Note: every value here is a machine-learned estimate of the named method's result; none was calculated or measured. Some random noise has been added.

The estimated r2SCAN+rVV10 data give the impurity-modified work of separation for the Mo(110)/berlinite-type AlPO4(10-12) stack with 1.3e15 B atoms per square centimetre between the layers (remark: this method failed a lab check: a work of adhesion's change between two substrates) as 0.9 J/m2.
In this work, the interfacial segregation energy for the H interstitial placed at the amorphous Ga2O3-on-Si(001) interface (remark: an idealized interface; a learned potential made the glass) at the estimated r2SCAN level is -1.1 eV.
Estimated HSE06 pairwise binding energy for a defect pair in HfO2 (P21/c) with substitutional Al on the Hf site next to one Te atom in place of a host O atom (remark: all defects neutral): 2.0 eV.
The neutral-state binding energy that estimated HSE06 assigns to the Hf interstitial in the first coordination shell of Se occupying one O site in Ga2O3 is -0.78 eV.
